Estimated by a model fitted to DFT

ML-predicted r²SCAN+rVV10 gives Fm-3m Ni(111) on Pbcn FeAl3Si2(110) an ideal work of separation of 3.97 J/m^2.
ML-predicted r²SCAN+rVV10 predicts that a cubic ZrRu (100)/tetragonal La<sub>2</sub>O<sub>2</sub>Te (101) junction (remark: this method failed a lab check: work of separation) has an ideal work of separation of 1.54 J/m^2.
ML-predicted r²SCAN+rVV10 predicts that Pm-3m HoTl(100) on P63/mmc Hf2S(10-10) has an ideal work of separation of 2.2 J/m^2.
ML-predicted r²SCAN+rVV10 predicts that the Au (001)/V-ended SrVO<sub>3</sub> (001) interface (remark: this method has passed no lab check, and failed one on pairs that react) has an ideal work of separation of 1.03 J/m^2.
ML-predicted r²SCAN+rVV10 gives a face-centered cubic Ni (100)/hexagonal AlB<sub>2</sub> (0001) junction an ideal work of separation of 5.22 J/m^2.
ML-predicted r²SCAN+rVV10 gives a trigonal PtS<sub>2</sub> (0001)/orthorhombic LaOS (110) junction an ideal work of separation of 0.51 J/m^2.
ML-predicted r²SCAN+rVV10 predicts that P-3m1 Ta2C(0001) on R-3m KPrO2(10-14) (remark: this method failed a lab check: work of separation) has an ideal work of separation of 1.03 J/m^2.
ML-predicted r²SCAN+rVV10 predicts that an orthorhombic PtGe (011)/CsCl-type HoHg (111) junction has an ideal work of separation of 2.78 J/m^2.
ML-predicted r²SCAN+rVV10 predicts that Im-3m Cr(100) on P-1 Nb2Se9(010) (remark: this method failed a lab check: work of separation) has an ideal work of separation of 2.69 J/m^2.
ML-predicted r²SCAN+rVV10 predicts that Fm-3m Mg2Si(111) on P4/nmm BaHBr(001) has an ideal work of separation of 0.22 J/m^2.
ML-predicted r²SCAN+rVV10 gives a cubic ZrN (100)/cubic ScPd<sub>3</sub> (100) junction an ideal work of separation of 2.87 J/m^2.
ML-predicted r²SCAN+rVV10 predicts that I4/mmm TiGa3(101) on P-31m Ta2N(10-10) has an ideal work of separation of 3.43 J/m^2.
ML-predicted r²SCAN+rVV10 predicts that a cubic YSe (100)/tetragonal W<sub>2</sub>B (211) junction has an ideal work of separation of 2.28 J/m^2.
ML-predicted r²SCAN+rVV10 gives a hexagonal Ru (10-11)/tetragonal InGaP<sub>2</sub> (112) [zincblende (110)] junction (remark: this method failed a lab check: work of separation) an ideal work of separation of 3.35 J/m^2.
ML-predicted r²SCAN+rVV10 predicts that P-6m2 WN(10-10) on P3121 IrGe4(10-11) has an ideal work of separation of 0.84 J/m^2.
ML-predicted r²SCAN+rVV10 gives a marcasite-type OsSb<sub>2</sub> (101)/cubic SiC<sub>2</sub>N<sub>4</sub> (100) junction an ideal work of separation of 1.42 J/m^2.